ML estimates for materials that may not exist (not first-principles results):

| Crystal | Method | Remark | Formation energy per atom [eV per atom] |
|---|---|---|---|
| amorphous Ge16As26Te48Se10 (at.%) | ML-r2SCAN+rVV10 | a learned potential made the glass | 0.06 |
| amorphous In2O3–GeO2–ZnO–SnO2 (48.1 mol% In2O3, 25.2 mol% GeO2, 14.8 mol% ZnO, 11.9 mol% SnO2) | ML-r2SCAN+rVV10 | a learned potential made the glass | -1.76 |
| amorphous P24N31O12H33 (at.%, mass density 2.338 g cm⁻³) | ML-r2SCAN+rVV10 | a learned potential made the glass | -0.84 |
| amorphous Al2O3–ZrO2–TiO2 (48.1 mol% Al2O3, 37 mol% ZrO2, 14.8 mol% TiO2) | ML-r2SCAN+rVV10 | a learned potential made the glass | -3.35 |
| amorphous B19Te55Se26 (at.%) | ML-r2SCAN+rVV10 | a learned potential made the glass | -0.05 |
| amorphous La79H9N12 at 2.475 g/cm³ | ML-r2SCAN+rVV10 | a learned potential made the glass | -0.26 |
| amorphous TiO2–Al2O3 (80.2 mol% TiO2, 19.8 mol% Al2O3) | ML-r2SCAN+rVV10 | a learned potential made the glass | -3.27 |
| amorphous Fe76Ti7B17 (at.%) | ML-r2SCAN | a learned potential made the glass | 0.01 |